Predictions of a model fitted to DFT for known or invented materials (not calculations)

We ran ML-r2SCAN+U and HSE06 on orthorhombic ZrV2O6 (Pbcn, #60) and found that its static k value is 45. We ran ML-DFT-r2SCAN on monoclinic Ba2SrSi3O9 (P2_1/c, #14) and found that its static k value is 9. We ran ML-DFT-r2SCAN on LaSH (P-6m2) and found that its static k value is 15. We ran ML-r2SCAN+U and HSE06 on hexagonal zinc selenite (ZnSeO3) (P6_3/mmc, #194) and found that its static k value is 12.